Machine-learning estimates, not calculations

ML-predicted HSE06 predicts that the N_O-Y_Hf pair in Hf0.5Zr0.5O2 in hafnia's polar orthorhombic form, with Hf and Zr in alternate (001) planes (remark: shallow levels aren't counted) has a thermodynamic charge transition level (0/-2) from the valence band of 2.17 eV.